Output of a DFT surrogate (not simulated directly):

When Mg2PtSnO6 [P42/nmc] is calculated with ML-r2SCAN shifted to the HSE06 gap, the absorption threshold for vertical transitions at α = 1 μm⁻¹ is 3.69 eV.

We ran ML-r2SCAN shifted to the HSE06 gap on CsRbCd8As3P3 [P1] and found that its absorption threshold for vertical transitions at α = 1 μm⁻¹ is 0.93 eV.

We ran ML-r2SCAN+rVV10 shifted to the HSE06 gap on Nb2AsS10 [P21212, no. 18] and found that its absorption threshold for vertical transitions at α = 1 μm⁻¹ is 2.20 eV.

When Rb(H3PO4)(H2PO4) [P21/c] is calculated with ML-r2SCAN shifted to the HSE06 gap, the absorption threshold for vertical transitions at α = 1 μm⁻¹ is 8.62 eV.

When Rb2MnGeCl6 [Fm-3m, no. 225] is calculated with ML-r2SCAN+U+rVV10 shifted to the HSE06 gap, the absorption threshold for vertical transitions at α = 1 μm⁻¹ is 3.82 eV.

We ran ML-r2SCAN shifted to the HSE06 gap on Na14Zr8Ti7O37 [C2/m, no. 12] and found that its absorption threshold for vertical transitions at α = 1 μm⁻¹ is 4.87 eV.

When As2TeSeBr2 [Pm] is calculated with ML-r2SCAN+rVV10 shifted to the HSE06 gap, the absorption threshold for vertical transitions at α = 1 μm⁻¹ is 1.73 eV.

We ran ML-r2SCAN+rVV10 shifted to the HSE06 gap on Rb5KI6 [C2/m, no. 12] and found that its absorption threshold for vertical transitions at α = 1 μm⁻¹ is 4.92 eV.

When Zr6Ga6Sb3RuPt6 [I-42d, no. 122] is calculated with ML-r2SCAN shifted to the HSE06 gap, the absorption threshold for vertical transitions at α = 1 μm⁻¹ is 1.44 eV.

We ran ML-r2SCAN+rVV10 shifted to the HSE06 gap on Sr4FeSe5 [I4, no. 79] and found that its absorption threshold for vertical transitions at α = 1 μm⁻¹ is 2.85 eV.

When Na9SnHgSb5 [Fddd, no. 70] is calculated with ML-r2SCAN+rVV10 shifted to the HSE06 gap, the absorption threshold for vertical transitions at α = 1 μm⁻¹ is 0.96 eV.

When Cs3U2O6(PO4) [C2/c, no. 15] is calculated with ML-r2SCAN shifted to the HSE06 gap, the absorption threshold for vertical transitions at α = 1 μm⁻¹ is 4.42 eV.

When Rb2NaAcF6 [Fm-3m, no. 225] is calculated with ML-r2SCAN shifted to the HSE06 gap, the absorption threshold for vertical transitions at α = 1 μm⁻¹ is 8.35 eV.

We ran ML-r2SCAN shifted to the HSE06 gap on Ag2CaCeS4 [P2/m, no. 10] and found that its absorption threshold for vertical transitions at α = 1 μm⁻¹ is 1.67 eV.

We ran ML-r2SCAN shifted to the HSE06 gap on La7YGa8O24 [P63cm] and found that its absorption threshold for vertical transitions at α = 1 μm⁻¹ is 5.32 eV.

When CsPb2F5 [I4/mcm, no. 140] is calculated with ML-r2SCAN shifted to the HSE06 gap + SOC, the absorption threshold for vertical transitions at α = 1 μm⁻¹ is 4.99 eV.